Estimates only: a machine-learned model predicted what each named method would give, and no value below is a calculation or measurement. Some random noise has been added.

The surrogate HSE06 result for the neutral-state binding energy of germanium with Ti at an interstitial site sitting right next to interstitial Pt is 1.3 eV.
Estimated interfacial segregation energy (energy at the preferred interface site, taking the semiconductor interior as zero) for Sn at a site normally held by Si at the junction of amorphous HfSiO4 and Si(001) (remark: an idealized interface; a learned potential made the glass) (surrogate r2SCAN): about -0.1 eV.
Q: What is the surrogate HSE06 pair binding energy (neutral charge states, negative if unbound) for a substitutional Ag atom next to the Re-on-Si substitution in Si? A: 0.6 eV.
What does surrogate HSE06 give for the pair stabilization energy (energy saved by combining two neutral defects into a neutral complex) of Cl occupying one As site and a single Zr interstitial side by side in zinc-blende BAs? about 2.0 eV.
If surrogate HSE06 is used for the Zr_i defect attached to a vacancy whose nearest neighbours include four As in silicon, the resulting trap binding energy (last interstitial only, all species neutral, positive if trapped) is 1.3 eV.
Density functional theory with surrogate r2SCAN+rVV10 puts the relaxed work of adhesion for the interface between Ir(001) and rutile-type IrO2(101) containing S at a dose of 1.3e15 cm^-2 (remark: this method has passed no lab check, and failed one on pairs that react) at 1.1 J/m².
Using surrogate r2SCAN+rVV10, we find that the relaxed separation work for an overlayer of Mo(110) on C-ended W2C(110) (ζ-Fe2N structure) with S at an areal density of 7.5 nm^-2 at the buried interface (remark: this method has passed no lab check, and failed one on pairs that react) is 1.0 J/m2.
Next is the Li_La substitutional defect next to the Mo-on-La substitution in rhombohedral LaAlO3, where surrogate HSE06 puts the neutral-state binding energy at 1.4 eV.
